# Approximate values from a learned model for materials that may not exist (not calculations)

1. CoAl(110) on B2O3(01−11) (trigonal boria structure): ML-r²SCAN+rVV10 with HSE06 band edges electron barrier 3.4 eV
2. monolayer PbI2 on NbS2: ML-r²SCAN+rVV10 with HSE06 band edges (remark: this method failed a lab check) electron barrier 1.9 eV
3. cubic BaPt₄W₁₂ (Im-3, no. 204), W–Pt antisite pair, charge: 0: ML-r2SCAN meta-GGA energy to exchange two nearby atoms 1.2 eV
4. amorphous Ta₀.₇₂Si₀.₂₈OxNy (N/(N+O) = 0.08): ML-r2SCAN meta-GGA (remark: a learned potential made the glass) static dielectric constant 14
5. tetragonal ordered Cd₀.₂₅Hg₀.₂₅Zn₀.₅Se (I-42m, no. 121): ML-HSE06 hybrid DFT estimated band gap 1.4 eV
6. tetragonal SrLa₂MnAl₂O₉ (P4/nmm, no. 129): ML-HSE06 hybrid DFT estimated band gap 3.0 eV
7. Sr4VRuO8 (Cmmm): ML-r2SCAN meta-GGA (remark: without LO-TO splitting) highest zone-center phonon 785 cm-1
8. amorphous Fe79Ta21 oxide: ML-r²SCAN+rVV10 (remark: a learned potential made the glass) formation energy -2.3 eV/atom
9. amorphous Co₅₀Hf₁₃Si₅Ta₃₂: ML-r2SCAN meta-GGA (remark: a learned potential made the glass) density 13.0 g/cm³
10. amorphous Al51Si26La23 oxynitride with 50% N: ML-r²SCAN with HSE06's shift (remark: a learned potential made the glass; this method failed a lab check) estimated Tauc gap 4.3 eV
11. orthorhombic ordered CaTe₀.₇₅Se₀.₂₅ (Pbcm, no. 57): ML-r²SCAN+rVV10 hole mass 0.6 m_e
12. La₀.₈P₀.₂O₁.₇/Ge interface: ML-r²SCAN with hybrid band edges (remark: a learned potential made the glass; this method failed a lab check) electron barrier 3.2 eV